{"compound": "ScGe3N5", "space_group": "P63/mmc", "method": "ML-r2SCAN", "optical permittivity ε_opt": 5.89}
{"compound": "Rb2CdSI2", "space_group": "Cmc21, orthorhombic", "method": "ML-r²SCAN and r²SCAN+rVV10", "optical permittivity ε_opt": 3.34}
{"compound": "SrCaYSbO6", "space_group": "Pc, monoclinic", "method": "ML-HSE06", "optical permittivity ε_opt": 3.54}
{"compound": "LiCdAs (lithium cadmium arsenide)", "space_group": "F-43m, cubic", "method": "ML-r2SCAN", "optical permittivity ε_opt": 11.6}
{"compound": "Tl3Pd6Rh2F21 (thallium palladium rhodium fluoride)", "space_group": "P321, trigonal", "method": "ML-r²SCAN and HSE06", "optical permittivity ε_opt": 3.21}
{"compound": "InGaS3", "space_group": "P-3m1", "method": "ML-r2SCAN", "r2SCAN electronic dielectric constant": 6.06}
{"compound": "potassium yttrium pentafluoride", "space_group": "Pnma, orthorhombic", "method": "ML-r2SCAN", "optical permittivity ε_opt": 2.11}
{"compound": "C5H12ClN", "space_group": "P21/c, monoclinic", "method": "ML-HSE06", "optical permittivity ε_opt": 2.46}